- KBr2F11 (I4/mcm, no. 140): ML-r²SCAN conduction-band effective mass 3.7 mₑ
- SnZnTl2Cl6 (P1, no. 1): ML-r2SCAN+rVV10 conduction-band effective mass 0.92 mₑ
- MoRa2TeO8 (Cmmm, no. 65): ML-r²SCAN conduction-band effective mass 1.69 mₑ
- Nd3N2TeCl (Pnma, no. 62): ML-r2SCAN+rVV10 conduction-band effective mass 0.98 mₑ
- V2ZnF12 (P-1, no. 2): ML-r2SCAN+rVV10 conduction-band effective mass 18.4 mₑ
- W18CS35 (P3m1): ML-r²SCAN conduction-band effective mass 1.08 mₑ
- Ge7H3BrFNO3 (P-1, no. 2): ML-r2SCAN+rVV10 conduction-band effective mass 1.06 mₑ
- LiCaMoF6 (P312): ML-r2SCAN+U conduction-band effective mass 1.98 mₑ
- Sb2OSe2 (C2/m, no. 12): ML-r2SCAN+rVV10 conduction-band effective mass 0.34 mₑ
- Al4GaAs3N2 (I-4m2): ML-r²SCAN conduction-band effective mass 0.29 mₑ
- CuSi3H6C3N5 (Pmmn, no. 59): ML-r2SCAN+rVV10 conduction-band effective mass 1.23 mₑ
- SnCa3I8 (R-3m, no. 166): ML-r2SCAN+U+rVV10 conduction-band effective mass 0.64 mₑ
- Rb3HCl2 (P-3m1, no. 164): ML-r2SCAN+rVV10 conduction-band effective mass 0.63 mₑ
- Ca15Si2Ge3O5 (C2/m, no. 12): ML-r²SCAN conduction-band effective mass 0.36 mₑ
- MnTl2Cl4 (P21/m, no. 11): ML-r2SCAN+rVV10 conduction-band effective mass 0.74 mₑ
- Ba4Mg(CN2)4F2 (P21/c): ML-r²SCAN conduction-band effective mass 1.96 mₑ
- SiIr2Se3S2 (C2/m, no. 12): ML-r2SCAN+rVV10 conduction-band effective mass 0.54 mₑ
- Mg2CuF6 (Cmce, no. 64): ML-r²SCAN conduction-band effective mass 26.5 mₑ
- Fr12CsRb3I16 (Cmmm): ML-r2SCAN+rVV10 conduction-band effective mass 0.33 mₑ
- CdVO5As (C2/c, no. 15): ML-r2SCAN+U conduction-band effective mass 1.76 mₑ
- LaCd4O10Lu3 (R3, no. 146): ML-r²SCAN conduction-band effective mass 0.38 mₑ
- NbTiY2N5 (Cmc21, no. 36): ML-r²SCAN conduction-band effective mass 0.57 mₑ
- HgC3NH4I2 (P-1, no. 2): ML-r2SCAN+rVV10 conduction-band effective mass 1.86 mₑ
- Nb2MnCs2O7 (P42/mnm, no. 136): ML-r2SCAN+U conduction-band effective mass 1.59 mₑ
- FeNa3H7 (P42/mnm, no. 136): ML-r²SCAN conduction-band effective mass 1.09 mₑ
- FeHgO4 (P2/c, no. 13): ML-r2SCAN+U conduction-band effective mass 1.47 mₑ
- C7Si5Br2RuO (P212121, no. 19): ML-r2SCAN+rVV10 conduction-band effective mass 1.54 mₑ
- K3AsO4 (P-3m1, no. 164): ML-r²SCAN conduction-band effective mass 0.51 mₑ
- Rb6Ba12Bi3Sb4P3 (P-1): ML-r2SCAN+rVV10 conduction-band effective mass 0.38 mₑ
- Nb3Cs2O5Cl7 (C2/c, no. 15): ML-r²SCAN conduction-band effective mass 7.6 mₑ
- LiH2PO4 (P21/c): ML-r²SCAN conduction-band effective mass 0.56 mₑ
- GaBiO3 (Pc, no. 7): ML-r2SCAN+rVV10 conduction-band effective mass 0.54 mₑ